Machine-learning estimates, not calculations

{"compound": "rutile TiO2", "space_group": "#136", "system": "magnesium substitutional on titanium next to a chlorine substitutional on oxygen", "method": "estimated DFT-HSE06", "pairing energy for Cl_O[+] + Mg_Ti[2-] -> (Cl_O–Mg_Ti)[-] (isolated defects minus complex) [eV]": 0.32}
{"compound": "zinc-blende ZnS", "space_group": "#216", "system": "calcium substitutional on zinc next to a carbon substitutional on sulfur", "method": "estimated DFT-HSE06", "pairing energy for Fermi energy at the conduction band edge (isolated defects minus complex) [eV]": 0.27}
{"compound": "2H-MoS2", "space_group": "#194", "system": "sodium substitutional on molybdenum next to a nitrogen substitutional on sulfur", "method": "surrogate DFT-HSE06", "pairing energy for N_S[0] + Na_Mo[-] -> (N_S–Na_Mo)[-] (isolated defects minus complex) [eV]": 0.81}
{"compound": "InGaZnO4 (indium gallium zinc oxide)", "space_group": "#10", "system": "antisite zinc on the gallium sublattice next to a phosphorus substitutional on indium, atomically ordered alloy", "method": "ML-estimated DFT-HSE06", "pairing energy for neutral pair from neutral constituents (isolated defects minus complex) [eV]": 2.78}
{"compound": "alpha-SnO", "space_group": "#129", "system": "vacancy on the oxygen sublattice next to a silver substitutional on tin", "method": "estimated DFT-HSE06", "pairing energy for Ag_Sn[-] + V_O[0] -> (Ag_Sn–V_O)[-] (isolated defects minus complex) [eV]": 0.35}
{"compound": "Si-I", "system": "substitutional palladium impurity next to a substitutional palladium impurity", "method": "surrogate DFT-HSE06", "pairing energy for neutral pair from neutral constituents (isolated defects minus complex) [eV]": 1.27}
{"compound": "HfO2", "space_group": "Pca21", "system": "Sc on Hf's site next to W on Hf's site", "method": "ML-estimated DFT-HSE06", "pairing energy for Fermi level at the host's own trapped hole's level (isolated defects minus complex) [eV]": -0.02}
{"compound": "4H-SiC", "system": "nickel interstitial next to a phosphorus substitutional on silicon", "method": "surrogate DFT-HSE06", "pairing energy for P_Si[+] + Ni_i[0] -> (P_Si–Ni_i)[+] (isolated defects minus complex) [eV]": 0.13}
{"compound": "beta-Si3N4", "space_group": "#176", "system": "iron interstitial next to a phosphorus substitutional on silicon", "method": "ML-estimated DFT-HSE06", "pairing energy for P_Si[+] + Fe_i[+] -> (P_Si–Fe_i)[2+] (isolated defects minus complex) [eV]": -0.59}
{"compound": "wurtzite GaN", "space_group": "#186", "system": "vanadium interstitial next to a magnesium substitutional on gallium", "method": "surrogate DFT-HSE06", "pairing energy for Mg_Ga[-] + vanadium_i[2+] -> (Mg_Ga–vanadium_i)[+] (isolated defects minus complex) [eV]": 1.36}
{"compound": "2H-WSe2", "system": "zinc substitutional on tungsten next to a titanium substitutional on tungsten", "method": "ML-predicted DFT-HSE06", "pairing energy for neutral pair from neutral constituents (isolated defects minus complex) [eV]": 0.49}
{"compound": "ZB GaAs", "system": "beryllium interstitial next to a zinc substitutional on gallium", "method": "ML-DFT-HSE06", "pairing energy for Zn_Ga[-] + Be_i[2+] -> (Zn_Ga–Be_i)[+] (isolated defects minus complex) [eV]": 0.94}
{"compound": "wurtzite BeO", "system": "yttrium substitutional on beryllium next to an iron substitutional on beryllium", "method": "surrogate DFT-HSE06", "pairing energy for Fe_Be[2-] + Y_Be[-] -> (Fe_Be–Y_Be)[3-] (isolated defects minus complex) [eV]": 0.56}
{"compound": "ordered Hf0.5Zr0.5O2", "space_group": "#7", "system": "vacancy on the hafnium sublattice next to an yttrium substitutional on zirconium, atomically ordered alloy", "method": "estimated DFT-HSE06", "pairing energy for Y_Zr[-] + V_Hf[4-] -> (Y_Zr–V_Hf)[5-] (isolated defects minus complex) [eV]": -0.4}
{"compound": "zinc-blende Si0.5Ge0.5", "space_group": "#216", "system": "tin substitutional on germanium next to a sulfur substitutional on germanium, atomically ordered alloy", "method": "ML-DFT-HSE06", "pairing energy for S_Ge[+] + Sn_Ge[0] -> (S_Ge–Sn_Ge)[+] (isolated defects minus complex) [eV]": 0.11}
{"compound": "Si2N2O", "space_group": "#36", "system": "vacancy on the nitrogen sublattice next to a rhenium substitutional on silicon", "method": "ML-DFT-HSE06", "pairing energy for neutral pair from neutral constituents (isolated defects minus complex) [eV]": 2.82}
{"compound": "α-quartz SiO2", "space_group": "#154", "system": "germanium substitutional on silicon next to a gallium substitutional on oxygen", "method": "ML-estimated DFT-HSE06", "pairing energy for Ga_O[0] + Ge_Si[0] -> (Ga_O–Ge_Si)[0] (isolated defects minus complex) [eV]": 1.03}
{"compound": "monoclinic ZrO2", "space_group": "#14", "system": "calcium substitutional on zirconium next to a barium substitutional on zirconium", "method": "ML-DFT-HSE06", "pairing energy for Ba_Zr[0] + Ca_Zr[2-] -> (Ba_Zr–Ca_Zr)[2-] (isolated defects minus complex) [eV]": 0.92}
{"compound": "zinc-blende InP", "space_group": "F-43m", "system": "Ga on P's site next to interstitial F", "method": "ML-predicted DFT-HSE06", "pairing energy for Ga_P[2+] + F_i[+] -> (Ga_P–F_i)[3+] (isolated defects minus complex) [eV]": 1.13}
{"compound": "alpha-Al2O3", "space_group": "#167", "system": "copper interstitial next to a niobium substitutional on aluminum", "method": "ML-DFT-HSE06", "pairing energy for Fermi energy at the valence band edge (isolated defects minus complex) [eV]": -1.86}
{"compound": "quartz-type GeO2", "system": "yttrium substitutional on germanium next to a carbon substitutional on germanium", "method": "surrogate DFT-HSE06", "pairing energy for C_Ge[0] + Y_Ge[-] -> (C_Ge–Y_Ge)[-] (isolated defects minus complex) [eV]": 0.93}
{"compound": "cubic In2O3", "system": "iron interstitial next to a zinc substitutional on indium", "method": "estimated DFT-HSE06", "pairing energy for Fermi level at the host's own trapped hole's level (isolated defects minus complex) [eV]": 0.9}
{"compound": "Cu2O (copper oxide)", "space_group": "#224", "system": "potassium interstitial next to a magnesium substitutional on copper", "method": "surrogate DFT-HSE06", "pairing energy for Mg_Cu[+] + K_i[+] -> (Mg_Cu–K_i)[2+] (isolated defects minus complex) [eV]": -0.34}
{"compound": "sphalerite ZnSe", "system": "manganese interstitial next to a fluorine interstitial", "method": "ML-estimated DFT-HSE06", "pairing energy for F_i[0] + Mn_i[2+] -> (F_i–Mn_i)[2+] (isolated defects minus complex) [eV]": 1.16}
{"compound": "wurtzite ZnO", "space_group": "P63mc", "system": "As on Zn's site next to a vacancy of Zn", "method": "ML-estimated DFT-HSE06", "pairing energy for Fermi energy at the valence band edge (isolated defects minus complex) [eV]": 1.1}
{"compound": "3C-GaP", "system": "silicon substitutional on phosphorus next to a beryllium substitutional on gallium", "method": "surrogate DFT-HSE06", "pairing energy for Be_Ga[-] + Si_P[-] -> (Be_Ga–Si_P)[2-] (isolated defects minus complex) [eV]": -0.53}
{"compound": "beta-Ga2O3", "system": "copper interstitial next to a silicon substitutional on gallium", "method": "estimated DFT-HSE06", "pairing energy for Si_Ga[+] + Cu_i[+] -> (Si_Ga–Cu_i)[2+] (isolated defects minus complex) [eV]": -0.27}
{"compound": "C", "space_group": "Fd-3m", "system": "Pt on C's site next to interstitial Ni", "method": "ML-estimated DFT-HSE06", "pairing energy for Pt_C[-] + Ni_i[0] -> (Pt_C–Ni_i)[-] (isolated defects minus complex) [eV]": 2.64}
{"compound": "diamond-cubic Ge", "space_group": "#227", "system": "substitutional zinc impurity next to a substitutional tin impurity", "method": "ML-predicted DFT-HSE06", "pairing energy for Sn_Ge[0] + Zn_Ge[2-] + h⁺ -> (Sn_Ge–Zn_Ge)[-] (isolated defects minus complex) [eV]": 0.1}
{"compound": "B1 MgO", "system": "scandium substitutional on magnesium next to antisite oxygen on the magnesium sublattice", "method": "ML-estimated DFT-HSE06", "pairing energy for Fermi energy at the valence band edge (isolated defects minus complex) [eV]": -0.36}
{"compound": "rhombohedral perovskite LaAlO3", "system": "silicon substitutional on aluminum next to a magnesium substitutional on lanthanum", "method": "estimated DFT-HSE06", "pairing energy for Fermi energy at the valence band edge (isolated defects minus complex) [eV]": -0.04}
{"compound": "2H-WS2", "system": "vacancy on the tungsten sublattice next to a sodium substitutional on tungsten", "method": "ML-predicted DFT-HSE06", "pairing energy for neutral pair from neutral constituents (isolated defects minus complex) [eV]": 2.53}